formula & symmetry & functional & index of refraction at 589 nm \\
\hline
C3H9In & R-3 & ML-r2SCAN+rVV10 shifted to the HSE06 gap & 1.69 \\